Compound  Space group  Theory  Estimated band gap volume deformation potential [eV]
Ba7Ti2Ta4O21  No. 148  ML-r²SCAN  -1.30
BaPtO2  No. 63  ML-r²SCAN  2.41
ScV2Co3As2O16  No. 26  ML-r2SCAN+U  0.35
Ba2TiSiP4  Cmc21  ML-r²SCAN  1.54
ordered BeS0.6Se0.4  No. 119  ML-r²SCAN  2.27
ZnSeO4  Pnma  ML-r²SCAN  -1.31
CuSc2SbO6  No. 146  ML-r²SCAN  -1.83
Li2TiGeS4  No. 7  ML-r²SCAN  1.41
Ag2InBS4  No. 82  ML-r2SCAN+rVV10  -3.25
RbBiO2  C2/c  ML-r²SCAN  1.55
BaH2TeO2F4  Pmn21  ML-r²SCAN  0.22
C10F10Br2S2  P-1  ML-r2SCAN+rVV10  0.69
Sr10Mg9Te16Se2S  No. 5  ML-r2SCAN+rVV10  1.66
MnZrS3  No. 11  ML-r2SCAN+rVV10  3.33
Si2O3S  P21  ML-r²SCAN  -0.21